A fitted model's guesses for real and hypothetical materials:

ML-r²SCAN+rVV10 with HSE06 band edges run on platinum(100) (Fm-3m)/lithium niobite (0001) (P63/mmc) interface (remark: this method failed a lab check) finished: n-type Schottky barrier height = 2.21 eV